Estimates, from a fitted model

# ML-estimated band-gap energy [eV]; ML-estimated atomic volume [Å³]; ML-estimated formation enthalpy [eV/atom]; ML-estimated Debye temperature [K]; ML-estimated coefficient of thermal conductivity [W/mK]
Ca2.98Zn0.02Sb2 (calcium zinc antimonide) | 1.3 31.2 -1.12 242 1.42
Ga0.6Bi1.4O3 (gallium bismuth oxide) | 2.9 14.93 -1.51 285 1.54
Br6CdTl4 | 3.1 31.9 -0.93 113 0.297
Al2Se2O7 | 5.4 12.72 -2.05 426 3.15
Ba3Cd2O5 (barium cadmium oxide) | 3.0 17.71 -2.27 291 1.50
KSmSiS4 | 3.4 25.0 -1.66 239 1.19
ScCd5O6 | 2.7 13.05 -1.83 360 3.74
Cu4P2S7 | 2.3 18.61 -0.33 305 1.86